KBa2RuTa2O9 (space group P-3m1), (01-11) surface by ML-DFT-r2SCAN => specific surface energy 1.27 J/m2
Tb2Pt7In16 (space group Cmmm), (010) surface by ML-DFT-r2SCAN => specific surface energy 0.98 J/m2
cubic Ga2Fe7(110) slab (space group #225) by ML-DFT-r2SCAN => specific surface energy 1.99 J/m2
rhombohedral NiAg2S2(10-14) slab (space group #166) by ML-r²SCAN+rVV10 => specific surface energy 0.62 J/m2
HfSn2N (space group I4/mmm), (112) surface by ML-DFT-r2SCAN => specific surface energy 0.44 J/m2
ScAlCO5 (space group Pbam), (110) surface by ML-DFT-r2SCAN => specific surface energy 0.89 J/m2
MoRh4Pt4 (space group P1), (101) surface by ML-DFT-r2SCAN => specific surface energy 2.33 J/m2
tetragonal Bi2CuLi5(201) slab (space group #115) by ML-DFT-r2SCAN => specific surface energy 0.49 J/m2
ThPt3Be2 (space group P6/mmm), (11-22) surface by ML-DFT-PBEsol => specific surface energy 1.88 J/m2
RbS (space group Fm-3m), (110) surface by ML-r²SCAN+rVV10 => specific surface energy 0.29 J/m2
monoclinic Mn2Li4Ge3O10(001) slab (space group #15) by ML-r²SCAN+U => specific surface energy 0.87 J/m2
monoclinic NpCaK2Te4(001) slab (space group #10) by ML-DFT-r2SCAN => specific surface energy 0.32 J/m2
hexagonal SnInCa(0001) slab (space group #194) by ML-DFT-PBEsol => specific surface energy 0.67 J/m2
monoclinic TeCu8Ga7O16(20-1) slab (space group #12) by ML-DFT-r2SCAN => specific surface energy 0.61 J/m2
orthorhombic Al6Ni5Mg(101) slab (space group #65) by ML-DFT-r2SCAN => specific surface energy 1.57 J/m2
tetragonal MoY2N2(001) slab (space group #139) by ML-DFT-PBEsol => specific surface energy 1.37 J/m2